Neural-network predictions for real and hypothetical materials (not simulated directly)

We ran ML-HSE06 with spin–orbit coupling on the junction between Zn0.8125Mg0.1875Se and AlAs0.625P0.375 (substrate: GaAs(001)) (remark: this method failed a lab check) and found that its band offset VBM(Zn0.8125Mg0.1875Se) − VBM(AlAs0.625P0.375) is -0.5 eV. When the junction between AlSb and AlAs0.375Sb0.625 (substrate: GaSb(001)) is calculated with ML-HSE06 with spin–orbit coupling (remark: this method failed a lab check), the band offset VBM(AlSb) − VBM(AlAs0.375Sb0.625) is 0.1 eV. We ran ML-HSE06 with spin–orbit coupling on the junction between In0.1875Al0.8125N and In0.375Al0.625N (substrate: Al0.25Ga0.75N(0001)) (remark: this method failed a lab check) and found that its band offset VBM(In0.1875Al0.8125N) − VBM(In0.375Al0.625N) is -0.4 eV. When the junction between In0.0625Ga0.9375N and Mg0.25Zn0.75O (substrate: ZnO(10−10)) is calculated with ML-HSE06 with spin–orbit coupling (remark: this method failed a lab check), the band offset VBM(In0.0625Ga0.9375N) − VBM(Mg0.25Zn0.75O) is 0.2 eV. When the junction between In0.125Al0.875Sb and In0.875Ga0.125As0.8125Sb0.1875 (substrate: InP(110)) is calculated with ML-HSE06 with spin–orbit coupling (remark: this method failed a lab check), the band offset VBM(In0.125Al0.875Sb) − VBM(In0.875Ga0.125As0.8125Sb0.1875) is 0.2 eV. We ran ML-HSE06 with spin–orbit coupling on the junction between Sn and Si0.15625Ge0.8125Sn0.03125 (substrate: GaAs(110)) (remark: this method failed a lab check) and found that its band offset VBM(Sn) − VBM(Si0.15625Ge0.8125Sn0.03125) is 0.3 eV. When the junction between In0.0625Al0.9375P and Si0.59375Ge0.40625 (substrate: GaAs(110)) is calculated with ML-HSE06 with spin–orbit coupling (remark: this method failed a lab check), the band offset VBM(In0.0625Al0.9375P) − VBM(Si0.59375Ge0.40625) is -1.1 eV. We ran ML-HSE06 with spin–orbit coupling on the junction between In0.4375Al0.5625As0.25Sb0.75 and GaSb (substrate: GaSb(001)) (remark: this method failed a lab check) and found that its band offset VBM(In0.4375Al0.5625As0.25Sb0.75) − VBM(GaSb) is -0.3 eV.